{"compound": "AgGaSe2(101)/Ca2Nb2O7(110) interface", "method": "ML-r2SCAN+rVV10 with HSE06 band edges", "valence band step from Ca2Nb2O7 to AgGaSe2 [eV]": 1.16}
{"compound": "SrCa2V2Sb4PtO20", "space_group": "C2/c", "method": "ML-DFT-HSE06", "optical permittivity ε_opt": 3.93}